ML-DFT (r2SCAN) predicts that HfZr8Co2 (P-1, #2) has a shear modulus of 37.8 GPa.

an ML model of a learned potential gives amorphous Ga10S17Sb15Se58 a density of 4.46 g/cm³.

ML-r2SCAN with hybrid band edges predicts that the Sb2Ti2O9/GaN interface (remark: a learned potential made the glass; this method failed a lab check) has an electron barrier of 0.54 eV.

ML-r2SCAN+rVV10 with HSE06 band edges predicts that trigonal Si3N4 (10-10) contacted by tetragonal W5Si3 (110) (remark: this method failed a lab check) has an electron barrier of 3.97 eV.

ML-DFT (r2SCAN) gives Au and W on each other's sites in WAuSe (P-62m) (charge: 0) an energy to exchange two nearby atoms of 2.48 eV.

ML-r2SCAN with HSE06 band edges predicts that Ag incorporated on the Sc sublattice (Ag_{Sc}) in scandium carbodiimide (R-3c, #167) (remark: further charges may be stable) has a transition level above valence band (0/-1) of 1.75 eV.

ML-r2SCAN+rVV10 predicts that Li2BaSn2Te4 (R-3m, #166) has a bulk modulus of 35.4 GPa.

ML-r2SCAN+U gives RaNiO3 (Cm, #8) (remark: without LO-TO splitting) a top optical phonon of 622 cm⁻¹.